Estimated by a model fitted to DFT

ML-predicted r2SCAN+rVV10 run on tetragonal Co2B(110) on a tetragonal Sr4P2O(001) substrate (remark: this method failed a lab check: work of separation) finished: work of separation W_sep = 1.9 J/m²
ML-predicted r2SCAN+rVV10 run on Tl(0001) on ZrN(001) (rock salt structure) (remark: this method has passed no lab check, and failed one on pairs that react) finished: work of separation W_sep = 1.2 J/m²
ML-predicted r2SCAN+rVV10 run on P63mc MoN(10-10) on Pmc21 AlInN2(100) [wurtzite (11-20)] (remark: this method failed a lab check: work of separation) finished: work of separation W_sep = 2.8 J/m²
ML-predicted r2SCAN+rVV10 run on monoclinic TaSb2(10-1) on a 1T'-MoTe2(001) substrate finished: work of separation W_sep = 0.3 J/m²
ML-predicted r2SCAN+rVV10 run on SiO2(001) (P4_12_12) on a tetragonal Sr4As2O(001) substrate finished: work of separation W_sep = 2.9 J/m²
ML-predicted r2SCAN+rVV10 run on Cmcm VB(010) on Fm-3m KI(110) (remark: this method failed a lab check: work of separation) finished: work of separation W_sep = 0.6 J/m²
ML-predicted r2SCAN+rVV10 run on Fd-3m YRh2(111) on Cmcm ScGe2(010) finished: work of separation W_sep = 3.6 J/m²
ML-predicted r2SCAN+rVV10 run on tetragonal Y2BiO2(001) on a tetragonal InGaAs2(001) [zincblende (100)] substrate (remark: this method failed a lab check: work of separation) finished: work of separation W_sep = 2.4 J/m²
ML-predicted r2SCAN+rVV10 run on trigonal Ti2O(01-11) on a tetragonal CdGeAs2(100) substrate (remark: this method failed a lab check: work of separation) finished: work of separation W_sep = 2.3 J/m²
ML-predicted r2SCAN+rVV10 run on hexagonal Pd2Si(0001) on a trigonal GeO2(10-10) substrate (remark: this method failed a lab check: work of separation) finished: work of separation W_sep = 2.4 J/m²
ML-predicted r2SCAN+rVV10 run on orthorhombic PbBr2(101) on a tetragonal NiF2(100) substrate finished: work of separation W_sep = 0.4 J/m²
ML-predicted r2SCAN+rVV10 run on cubic RhSi(111) on a monoclinic Sr2Ru3O10(100) substrate finished: work of separation W_sep = 2 J/m²
ML-predicted r2SCAN+rVV10 run on hcp Os(10-10) on an olivine-type BeAl2O4(100) substrate (remark: this method failed a lab check: work of separation) finished: work of separation W_sep = 2.6 J/m²
ML-predicted r2SCAN+rVV10 run on Pnma BiCuS2(001) on I-4 ZnAl2Te4(100) finished: work of separation W_sep = 0.2 J/m²
ML-predicted r2SCAN+rVV10 run on cubic HfRu(110) on a cubic CoAl(100) substrate finished: work of separation W_sep = 5.2 J/m²
ML-predicted r2SCAN+rVV10 run on cubic YIr2(110) on a rhombohedral SnSb2Te4(0001) substrate (remark: this method failed a lab check: work of separation) finished: work of separation W_sep = 2.3 J/m²